Machine-learning estimates, not calculations

We ran ML-predicted HSE06 on an extra Mn atom between lattice sites in the first coordination shell of one As atom in place of a host Si atom in silicon (remark: shallow levels aren't counted) and found that its transition level below conduction band (+2/+1) is 0.56 eV.
We ran ML-HSE06 on a vacancy of Hf next to interstitial Fe in HfO2 in Pca21 (remark: shallow levels aren't counted) and found that its (-2/-3) level measured from the valence band maximum is 3.93 eV.
We ran ML-estimated HSE06 on the Ta_Zr-Be_i complex in monoclinic ZrO2 in P21/c and found that its binding energy (positive if they attract) (Ta_Zr(0) + Be_i(-1) → Ta_Zr–Be_i(-1)) is 0.49 eV.
When an O atom occupying a F site beside C on the F site in cubic CaF2 is calculated with surrogate HSE06, the pair binding energy at total charge -1 is 0.95 eV.
We ran ML-predicted HSE06 on a single B atom replacing Mo immediately neighbouring one Ga atom in place of a host Mo atom in 2H-MoS2 in P63/mmc and found that its charge-neutral pair binding energy is 0.82 eV.
When C migration by the interstitial mechanism in Si2N2O in Cmc21 (orthorhombic, charge +2) is calculated with surrogate r2SCAN, the activation energy for migration is 1.35 eV.
When Ni on C moving with a neighbouring V_C with charge +2 in 4H-SiC is calculated with ML-estimated r2SCAN, the long-range migration barrier is 4.74 eV.
When interstitial Li beside a Sr atom occupying a Si site in alpha-quartz SiO2 in P3221 is calculated with ML-predicted HSE06, the binding energy (positive if they attract) (Sr_Si(0) + Li_i(+1) → Sr_Si–Li_i(+1)) is 1.22 eV.
When the 1NN complex of a single Li interstitial with a vacancy on the Ga sublattice in β-Ga2O3 is calculated with estimated HSE06 (remark: shallow levels aren't counted), the transition level for 0/-1 relative to the VBM is 1.33 eV.
When a complex of Ga substituting for La and one N atom in an interstitial position at nearest-neighbour separation in rhombohedral LaAlO3 is calculated with ML-HSE06 (remark: shallow levels aren't counted), the +4/+3 level, VBM-referenced is 0.09 eV.
We ran ML-estimated HSE06 on Ti on Al's site next to interstitial Cu in alpha-Al2O3 in R-3c and found that its E_B (neutral) is 2.78 eV.
We ran surrogate HSE06 on the H_i-Li_i complex in cubic GaSb and found that its binding energy with the Fermi level at the valence band's top is -0.08 eV.
We ran ML-HSE06 on Na at a site normally held by Ga directly beside the In_Ga substitutional defect in wurtzite GaN (remark: shallow levels aren't counted) and found that its transition level above valence band (-1/-2) is 1.14 eV.
When diffusion of interstitial vanadium in zinc-blende boron arsenide (q = +1) is calculated with ML-predicted r²SCAN, the migration barrier is 2.38 eV.
When migration of interstitial Co in MgO in Fm-3m (rock-salt, charge +2) is calculated with estimated HSE06, the energy barrier for diffusion (excluding formation) is 0.6 eV.
When P at an O site paired with a Ti atom occupying a La site in A-type La2O3 is calculated with ML-predicted HSE06, the binding energy for P_O(+1) + Ti_La(+1) → P_O–Ti_La(+2) is 1.1 eV.
When substitutional Mn on the Ga sublattice diffusing with a Ga vacancy, q = +1 in GaAs in F-43m (zinc-blende) is calculated with ML-predicted r2SCAN, the long-range migration barrier is 2.21 eV.
When Hf migration by the vacancy mechanism in ZnS in F-43m (zinc-blende, on Zn's site, paired with a vacancy of Zn, charge -2) is calculated with ML-estimated r2SCAN, the migration enthalpy is 1.62 eV.
We ran ML-HSE06 on the Ga_P substitutional defect next to B at a site normally held by In in zinc-blende InP (remark: shallow levels aren't counted) and found that its E(0/-1) − E_VBM is 0.92 eV.
When the interstitial Si atom [+2] in TiO2 in P42/mnm (rutile) is calculated with ML-estimated r2SCAN, the long-range migration barrier is 1.03 eV.
We ran ML-predicted DFT (r2SCAN) on interstitial vanadium diffusion in rhombohedral LiTaO₃ (q=+2) and found that its migration barrier is 2.26 eV.
When the interstitial N atom carrying total charge +3 in ZnO in P63mc (wurtzite) is calculated with ML-r2SCAN, the migration energy is 1.34 eV.
We ran ML-r2SCAN on S_O–V_O pair with charge -2 in Sc2O3 in Ia-3 (bixbyite) and found that its kinetic barrier to long-range diffusion is 3.27 eV.
We ran ML-r2SCAN on the Mn interstitial in the +1 charge state in quartz-type GeO2 and found that its activation energy for migration is 0.31 eV.
When F at an interstitial site directly beside W substituting for Y in cubic Y2O3 is calculated with estimated HSE06, the energy lowering upon pairing, W_Y(-1) + F_i(-1) → W_Y–F_i(-2) is 0.03 eV.
When an extra C atom between lattice sites and Na at an interstitial site side by side in C in Fd-3m is calculated with ML-HSE06, the neutral complex dissociation energy is 4.29 eV.
When a nearest-neighbor pair of Si at a W site and Ba on the W site in bulk 2H-WS2 is calculated with ML-predicted HSE06 (remark: shallow levels aren't counted), the ε(0/-1) above the valence band maximum is 0.47 eV.
We ran ML-predicted HSE06 on the Be_Sn-Ta_Sn pair in rutile SnO2 in P42/mnm (remark: shallow levels aren't counted) and found that its 0/-1 thermodynamic level (from VBM) is 1.02 eV.
When interstitial Cu diffusion in HfZrO4 in Pc (ordered ferroelectric, charge +1) is calculated with estimated r2SCAN, the diffusion barrier is 1.14 eV.
When the B_In-Hf_Ga pair in CuAu-type InGaAs2 (an ordered alloy) is calculated with ML-estimated HSE06, the binding energy for B_In(0) + Hf_Ga(+1) → B_In–Hf_Ga(+1) is 0.11 eV.
When Sb on In's site next to a vacancy of In in bixbyite In2O3 is calculated with estimated HSE06, the binding energy when E_F lies at the conduction band's bottom is 2.49 eV.
When the nearest-neighbour pair of the Te_N substitutional defect and C occupying one N site in β-Si3N4 is calculated with ML-predicted HSE06, the E_B (neutral) is 3.72 eV.